Output of a DFT surrogate (not calculations):

[ML-r²SCAN+rVV10 shifted to the HSE06 gap] C₂H₈Br₃AgNO (space group P1̄): birefringence at 589 nm = 0.21
[ML-r²SCAN+rVV10 shifted to the HSE06 gap] SrCa5Sb4 (space group C2/m): birefringence at 589 nm = 0.4
[ML-r²SCAN+rVV10 shifted to the HSE06 gap] AuMgCsS₂ (space group Cmme): birefringence at 589 nm = 0.10
[ML-r²SCAN shifted to the HSE06 gap] NiCu₄ScBa₃Ge₂S₁₁ (space group P1̄): birefringence at 589 nm = 0.4
[ML-r²SCAN shifted to the HSE06 gap] Na₂ScCO₇As (space group P2₁/m): birefringence at 589 nm = 0.09
[ML-r²SCAN shifted to the HSE06 gap] ScAsO₄·H₂O (space group P1̄): birefringence at 589 nm = 0.05
[ML-r²SCAN shifted to the HSE06 gap] Na₂PtN₄H₈ (space group P2₁/c): birefringence at 589 nm = 0.19
[ML-r²SCAN shifted to the HSE06 gap] Li6AsSe5I (space group Cc): birefringence at 589 nm = 0.04
[ML-r²SCAN+rVV10 shifted to the HSE06 gap] CsK2HgF5 (space group P1): birefringence at 589 nm = 0.018
[ML-r²SCAN+U shifted to the HSE06 gap] Ni₃OF₅ (space group Cm): birefringence at 589 nm = 0.3
[ML-r²SCAN shifted to the HSE06 gap with spin–orbit coupling] Tl₃NS₃ (space group P2₁/m): birefringence at 589 nm = 0.6
[ML-r²SCAN+rVV10 shifted to the HSE06 gap] HgTi₂XeBr₆ (space group C2/m): birefringence at 589 nm = 0.5
[ML-r²SCAN+rVV10 shifted to the HSE06 gap] Si₁₄H₉I₂Br₃O₃S (space group P1̄): birefringence at 589 nm = 0.3
[ML-r²SCAN shifted to the HSE06 gap] Ru₂BaSrO₈ (space group P3̄m1): birefringence at 589 nm = 0.08
[ML-r²SCAN shifted to the HSE06 gap] MgGaAg₂Ba₂F₁₄ (space group C2/c): birefringence at 589 nm = 0.6
[ML-r²SCAN+U+rVV10 shifted to the HSE06 gap] NaTe₅O₁₂ (space group C2/m): birefringence at 589 nm = 0.3
[ML-r²SCAN+rVV10 shifted to the HSE06 gap] Cs4KRb3Pd4S8 (space group R3m): birefringence at 589 nm = 0.5
[ML-r²SCAN+U shifted to the HSE06 gap] CoO2H (space group Cmcm): birefringence at 589 nm = 0.20
[ML-r²SCAN shifted to the HSE06 gap] Tl₂Ca₄O₉C (space group Cm): birefringence at 589 nm = 0.09
[ML-r²SCAN shifted to the HSE06 gap] LuTlGaH3WO9 (space group P1): birefringence at 589 nm = 0.07
[ML-r²SCAN+U shifted to the HSE06 gap] V₂OF₄ (space group C2/c): birefringence at 589 nm = 0.3
[ML-r²SCAN+U shifted to the HSE06 gap] NiCaRb₂F₆ (space group Fm3̄m): birefringence at 589 nm = 0.0012
[ML-r²SCAN+rVV10 shifted to the HSE06 gap] Hf₂SrIn₂Se₆ (space group C2/m): birefringence at 589 nm = 0.6
[ML-r²SCAN+rVV10 shifted to the HSE06 gap] Cd₉Te₇S₅ (space group P6₃/mmc): birefringence at 589 nm = 0.4